Properties predicted by machine learning for possibly hypothetical materials.

1. ZrNCl (P4/nmm): ML-r²SCAN vibrational Helmholtz free energy at 100 K 56.4 meV/atom
2. AlB2 (Fm-3m): ML-r²SCAN vibrational Helmholtz free energy at 100 K 93.9 meV/atom
3. LaYFeTe2AsS12 (P-31c): ML-r2SCAN+U vibrational Helmholtz free energy at 100 K 30.5 meV/atom
4. RbAsF6 (R-3): ML-r²SCAN vibrational Helmholtz free energy at 100 K 53.2 meV/atom
5. K2TeO4 (Pnma): ML-r²SCAN vibrational Helmholtz free energy at 100 K 48.5 meV/atom
6. Mo2N (P63/mmc): ML-r²SCAN vibrational Helmholtz free energy at 100 K 55.7 meV/atom
7. GeP2S6 (C2): ML-r2SCAN+rVV10 vibrational Helmholtz free energy at 100 K 47.8 meV/atom
8. LiYSe2 (R-3m): ML-r²SCAN vibrational Helmholtz free energy at 100 K 22.6 meV/atom
9. Cd5Ca3Te8 (P212121): ML-r2SCAN+rVV10 vibrational Helmholtz free energy at 100 K 9.4 meV/atom
10. In3Pd32Au9 (Pma2): ML-r²SCAN vibrational Helmholtz free energy at 100 K 17.1 meV/atom
11. CsZnScS3 (Cmcm): ML-r²SCAN vibrational Helmholtz free energy at 100 K 29.3 meV/atom
12. Cs6Bi4I9Br9 (P4122): ML-r2SCAN+rVV10 vibrational Helmholtz free energy at 100 K -2.2 meV/atom